ML estimates for known or invented materials (not first-principles results).

ML-DFT (r2SCAN) run on Sr2CuAuSn2 (P-6m2, #187) finished: predicted band gap = 0.00 eV